Estimates for ideal, clean interfaces

1. I4/mmm TiGa3(001) on Pm-3m PdCu3(100): ML-predicted r2SCAN+rVV10 work of separation 3.91 J/m²
2. GaF3(01-12)/BiI3(01-12): ML-predicted r2SCAN+rVV10 work of separation 0.25 J/m²
3. Ag2BaGeS4(001)/LiOH(001): ML-predicted r2SCAN+rVV10 work of separation 0.26 J/m²
4. Ni2In3(01-11)/YPd3(100): ML-predicted r2SCAN+rVV10 work of separation 2.82 J/m²